Machine-learning estimates, not calculations

cubic diamond (C), Be_C substitutional defect and Be on the C sublattice on neighbouring sites by surrogate HSE06 (remark: shallow levels aren't counted) => transition level above valence band (-1/-2) 3.22 eV
monoclinic HfO2, indium atom occupying a hafnium site paired with a V_Hf vacancy by surrogate HSE06 => binding energy in the neutral charge state 0.8 eV
4H-SiC, first-neighbour pair formed by substitutional B on the C site and Fe occupying one Si site by surrogate HSE06 (remark: shallow levels aren't counted) => E(+1/0) − E_VBM 0.53 eV
bixbyite Y2O3, Al in place of one Y atom paired with an extra, interstitial Fe atom by ML-HSE06 (remark: shallow levels aren't counted) => -1/-2 thermodynamic level (from VBM) 5.51 eV
zinc-blende BAs, sodium atom at an interstitial site next to an extra, interstitial sodium atom by surrogate HSE06 => energy released by the reaction Na_i(+1) + Na_i(+1) → Na_i–Na_i(+2) -0.3 eV
rhombohedral perovskite LaAlO3, one Ta atom in place of a host Al atom with the Ca-on-La substitution as its nearest neighbour by surrogate HSE06 => E_B (neutral) 4.93 eV
ZrO2, Zr-site Al with an adjacent Zr vacancy in the -5 charge state, monoclinic by surrogate r2SCAN => activation energy for migration 2.21 eV
wurtzite AlN, H_i defect immediately neighbouring a single P atom replacing N by ML-predicted HSE06 => fixed-charge binding energy for P_N(+2) + H_i(+1) → P_N–H_i(+3) -0.61 eV
diamond cubic Si in Fd-3m, Ge_Si-Pd_Si complex by surrogate HSE06 (remark: shallow levels aren't counted) => transition level above valence band (+1/0) 0.32 eV
zircon, ZrSiO4, As_int, q = 0 by ML-estimated r2SCAN => long-range migration barrier 0.54 eV
zinc-blende ZnS, Cl_S-Mn_Zn pair by ML-HSE06 (remark: shallow levels aren't counted) => +2/+1 level relative to the VBM 0.02 eV
rock-salt MgO, vacancy on the oxygen site beside hafnium at a magnesium site by estimated HSE06 (remark: shallow levels aren't counted) => transition level above valence band (0/-1) 6.46 eV
β-Ga2O3, P on O moving with a neighbouring V_O in the -1 charge state by ML-predicted r2SCAN => rate-limiting migration barrier 3.72 eV
wurtzite GaN, complex of interstitial Cu and an extra, interstitial H atom by ML-predicted HSE06 => equilibrium binding energy at the valence band's top -0.75 eV
cubic CeO2, Ga on O's site next to interstitial Fe by ML-estimated HSE06 => binding energy with pair and constituents neutral 1.44 eV
rutile GeO2, complex of Ag replacing a Ge atom and Zn replacing a Ge atom by ML-predicted HSE06 (remark: shallow levels aren't counted) => 0/-1 transition level relative to the CBM (downward) 2.86 eV